A fitted model's guesses for real and hypothetical materials (not simulated directly).

Crystal  Space group  Functional  Remark  Result
O11 Rb2 Se1 U3  R3̄c, No. 167  ML-HSE  -  estimated band gap 2.60 eV
Pt₃Sn (111)–α-silicon nitride-type Si₃N₄ (0001) interface  -  ML-r2SCAN+rVV10 with HSE06 band edges  -  electron barrier 4.48 eV
amorphous Ga₀.₇₆Mg₀.₂₄O₁.₃₈  -  ML-r2SCAN+rVV10  a learned potential made the glass  Young's modulus 115 GPa
TiGe₂ (010) on top of CdCl₂ (0001)  -  ML-r2SCAN+rVV10 with HSE06 band edges  this method failed a lab check  electron barrier 0.53 eV